monoclinic P2HgGeTe2S2 [C2], native phosphorus interstitial (P_i) / an ML model of the study of a defect (r²SCAN+rVV10, against HSE06's band edges) (remark: further charges may be stable) / defect's formation energy in mid-gap, under the growth that favours it: 1.54 eV
interface between ZrMo2 and AlN(0001) / ML-r2SCAN / interface energy: 1.77 J/m²
amorphous Hf49Mo18Y17Al16 oxide / ML-r2SCAN (remark: a learned potential made the glass) / static dielectric constant: 17.1
cubic SiC2N4(110)/cubic CsBr(110) / ML-r²SCAN+rVV10 (remark: this method failed a lab check) / work of separation: 0.20 J/m²